Neural-network predictions for known or invented materials (not simulated directly)

ML-r2SCAN meta-GGA predicts that the Pt host with Y solute at T = 500 K has a GB segregation free energy of -0.7 eV.

ML-r2SCAN+rVV10 gives MgZn2Te2Se [P3m1, #156] an effective hole mass of 0.7 m₀.

ML-r2SCAN with HSE06 band edges gives interstitial S in Ba4P2S [I-42d] (in the growth that favours it most) (remark: further charges may be stable) a formation energy with the Fermi level at midgap of 1.4 eV.

ML-r2SCAN+rVV10 predicts that yttrium fluoride (010) on tetragonal hafnium oxide (001) (remark: this method failed a lab check) has an interface separation energy of 1.2 J/m2.

ML-r2SCAN+rVV10 gives non-crystalline Hf32.17Ta1O66.83 (remark: a learned potential made the glass) an elastic modulus (E) of 151 GPa.

ML-r2SCAN meta-GGA gives non-crystalline ZrTaSiN (atomic ratio Zr:Ta:Si:N = 46:8:6:40) (remark: a learned potential made the glass; the modulus is about 15% above a fully relaxed glass's) an elastic modulus (E) of 183 GPa.

ML-RPBE predicts that the (001) surface of MoIrP [P4/mmm] has a RPBE ΔE_ads(*N) of -0.4 eV.

ML-DFT (PBEsol) gives a (210)-oriented Nb3Sc surface [Pm-3n, #223] a work function Φ of 3.8 eV.